Machine-learning estimates, not calculations

ML-estimated HSE06 gives a single Cu interstitial and the Be-on-Al substitution side by side in corundum (Al2O3) a binding energy of the neutral pair of 7.64 eV.